Machine-learning estimates, not calculations

film of Pd(111) on TaN(101̄0) (tungsten carbide type) / surrogate r2SCAN+rVV10 (remark: this method has passed no lab check, and failed one on pairs that react) / work of interfacial separation per unit area: 2.41 J/m²
P6/mmm NbAu2(11-20) on Fd-3m HfW2(100) / surrogate r2SCAN+rVV10 / interface separation energy: 4.91 J/m²
I4/m Nb4N5(100) on Pnma PdSi(101) / surrogate r2SCAN+rVV10 / interface separation energy: 1.97 J/m²
Ge(110) grown on ZrGeTe₄(010) / surrogate r2SCAN+rVV10 / interface separation energy: 0.64 J/m²
BaZnO₂(101̄0) grown on Bi₂O₂Se(101) / surrogate r2SCAN+rVV10 / interface separation energy: 1.08 J/m²
Pm-3m LaPd3(100) on Fm-3m ZrN(100) / surrogate r2SCAN+rVV10 / interface separation energy: 2.71 J/m²
YPt₂(111) grown on SiS₂(100) / surrogate r2SCAN+rVV10 (remark: this method failed a lab check: work of separation) / interface separation energy: 1.81 J/m²
Fm-3m YB12(100) on Fd-3m LaNi2(110) / surrogate r2SCAN+rVV10 / interface separation energy: 3.28 J/m²
Ni₃Se₂(101̄1) grown on LiRhO₂(101̄4) / surrogate r2SCAN+rVV10 (remark: this method failed a lab check: work of separation) / interface separation energy: 1.46 J/m²
film of Os(0001) on MnP-structured PtSi(210) / surrogate r2SCAN+rVV10 (remark: this method has passed no lab check, and failed one on pairs that react) / work of interfacial separation per unit area: 3.67 J/m²
Ti₂AlN(0001) grown on AgInTe₂(110) / surrogate r2SCAN+rVV10 (remark: this method failed a lab check: work of separation) / interface separation energy: 2.51 J/m²
R-3 CaSnO3(0001) on P63/mmc MoSe2(0001) / surrogate r2SCAN+rVV10 / interface separation energy: 0.44 J/m²
P-6m2 NbN(10-10) on Ima2 Ba2In2O5(100) / surrogate r2SCAN+rVV10 (remark: this method failed a lab check: work of separation) / interface separation energy: 1.82 J/m²
Cu(110) grown on IrO₂(110) / surrogate r2SCAN+rVV10 / interface separation energy: 2.39 J/m²
HoTl(110) grown on RbI(110) / surrogate r2SCAN+rVV10 (remark: this method failed a lab check: work of separation) / interface separation energy: 0.53 J/m²
Ag₃PS₄(010) grown on Bi₂Se₃(0001) / surrogate r2SCAN+rVV10 / interface separation energy: 0.3 J/m²